# Surrogate-model predictions for known or invented materials (not simulated directly)

With ML-r²SCAN, we obtain for Cu3Ga3C2 in Pmmm, no. 47 an imaginary part of the interband dielectric function at 0.5 eV of 31.6.
With ML-r2SCAN+rVV10, we obtain for Bi3IrS6 in P21/m, no. 11 a hole density-of-states effective mass of 2.02 m₀.